{"compound": "ThCl4", "space_group": "I41/amd", "system": "Nb on Th's site", "method": "ML-r²SCAN+rVV10 with HSE06 band edges", "remark": "further charges may be stable", "E(-1/0) - E_VBM [eV]": 3.03}
{"compound": "silver rhodium selenide AgRhSe2", "space_group": "R3m", "method": "ML-HSE06", "predicted Eg [eV]": 0.93}
{"compound": "SrZrxSn1−xO3 (x = 0.5)/PbTiO3 interface (substrate: SrTiO3(001))", "method": "an ML model of a dielectric-dependent hybrid+SOC", "remark": "this method failed a lab check", "band offset CBM(PbTiO3) − CBM(SrZr0.5Sn0.5O3) [eV]": -2.76}
{"compound": "Si0.84Sr0.16O1.84 glass", "method": "ML-r²SCAN+rVV10", "remark": "a learned potential made the glass", "formation energy [eV atom⁻¹]": -3.04}
{"compound": "Sn-ended SrSnO3(010) (orthorhombic perovskite type)–Co(0001) interface", "method": "ML-r²SCAN+rVV10 with HSE06 band edges", "Schottky barrier to the conduction band [eV]": 0.91}
{"compound": "rhombohedral KLaS2(10-14)/rhombohedral GaBO3(10-11) interface", "method": "ML-r²SCAN+rVV10", "remark": "this method failed a lab check", "ideal work of separation (W_sep) [J m-2]": 0.87}
{"compound": "MnSn3(CO3)4", "space_group": "P2", "method": "ML-r²SCAN+U", "hole effective mass mh* [m₀]": 3.9}
{"compound": "In0.125Al0.6875Ga0.1875N/AlN interface (substrate: Al0.375Ga0.625N(10−10))", "method": "ML-HSE06+SOC", "remark": "this method failed a lab check", "band offset CBM(AlN) − CBM(In0.125Al0.6875Ga0.1875N) [eV]": 0.94}